Estimates, from a fitted model

For each compound: ML-estimated highest zone-centre phonon frequency [cm⁻¹]; ML-estimated thermal conductivity [W/(m K)]
Er0.95La0.05Cr0.8Fe0.2O3 718 3.0
Ag1 Cs1 H3 1632 1.2
Ge2 Sr1 Te6 Zn1 263 0.58
Bi1 S4 Sb1 426 1.1
H4 N7 Se1 3298 1.9
Ba2 O1 232 5.4
In2 Ni1 Se4 265 2.4
NbCl4F0.6I0.4 (No. 2) 583 0.8
Cs1.8Rb0.2PtC2 1833 1.8
K2Zn0.01Cd0.99Cl4 255 1.1
F9 K2 Re1 709 1.0
Ag1 C2 O2 Rb1 1842 1.3
Sr2Fe0.74Ni0.25Te0.72W0.18O6 782 2.9
Pd2PtS4 383 7.8
Hf2BSe 535 22
Sm2TiNiS6 383 1.0
La3EuO6 576 2.8
Fe4 Sn3 Te12 220 1.5
Cd1 F8 Na6 359 3.2
Tm2ScAs2 249 7.2
Cs2TiS3 464 0.8
Na2 Pt5 246 31
Bi1 Cl21 Cs9 Nd3 266 0.40
Ta2Be4O9 1018 7.6